Predictions of a model fitted to DFT for known or invented materials (not simulated directly).

We ran ML-r2SCAN+U on triclinic Cr<sub>3</sub>CuO<sub>24</sub>S<sub>3</sub>Se<sub>3</sub> [P1, #1] and found that its electron band mass is 12.8 m0.
We ran ML-r2SCAN meta-GGA on SrCuCr2O8 [C2/c] and found that its electron band mass is 11.4 m0.
We ran ML-r2SCAN meta-GGA on monoclinic La<sub>4</sub>N<sub>2</sub>SeTe<sub>2</sub> [C2/m, #12] and found that its electron band mass is 0.82 m0.
We ran ML-r2SCAN+U+rVV10 on monoclinic BaF<sub>6</sub>Ge<sub>2</sub> [C2/c, #15] and found that its electron band mass is 1.49 m0.